KCr₂InAgBr₉ (C2) | ML-r²SCAN+U+rVV10 | conduction-band effective mass: 4.8 m_e
Cu₃SiO₆ (P2₁/c) | ML-r2SCAN | conduction-band effective mass: 3.2 m_e
KAcZr₃Se₇S₂ (Fd3̄m) | ML-r²SCAN+rVV10 | conduction-band effective mass: 0.82 m_e
C30H30Dy2Cl2O16 (P-1) | ML-r²SCAN+rVV10 | conduction-band effective mass: 9.3 m_e
NiSc₇I₁₂ (R3̄) | ML-r2SCAN | conduction-band effective mass: 2.53 m_e
UIS₃ (C2/m) | ML-r²SCAN+rVV10 | conduction-band effective mass: 10.6 m_e
Ca₂MgSn₃Te₆ (C2/m) | ML-r²SCAN+rVV10 | conduction-band effective mass: 0.30 m_e
Cs12AgTe2Au3S6 (R-3c) | ML-r²SCAN+rVV10 | conduction-band effective mass: 0.65 m_e
Ca₂LaGaTe₅ (P2₁) | ML-r²SCAN+rVV10 | conduction-band effective mass: 0.42 m_e
LuICl2 (C2/m) | ML-r²SCAN+rVV10 | conduction-band effective mass: 1.15 m_e
Cs₂Li₂Ru₂OF₉ (P1) | ML-r2SCAN | conduction-band effective mass: 29 m_e
dysprosium hydroxide (Dy(OH)₃) (P6₃/m) | ML-r²SCAN+rVV10, without spin-orbit coupling, over all directions | conduction-band effective mass: 0.56 m_e
SrMnCl₄ (P2/c) | ML-r²SCAN+U+rVV10 | conduction-band effective mass: 4.0 m_e
BaLaInO4 (P21/m) | ML-r²SCAN+rVV10 | conduction-band effective mass: 0.53 m_e
Ca₂AlVO₅ (Ima2) | ML-r²SCAN+U | conduction-band effective mass: 1.98 m_e
KAgP₂O₆ (P2₁/c) | ML-r2SCAN | conduction-band effective mass: 0.58 m_e